Estimates for ideal, clean interfaces

delafossite PtCoO2 (0001) covered by L10 NbIr (100); ML-estimated r2SCAN+rVV10; ideal work of separation: 6.25 J m⁻²
Im-3m Nb(110) on Pm-3m Ti3AlC(100); ML-estimated r2SCAN+rVV10; ideal work of separation: 3.99 J m⁻²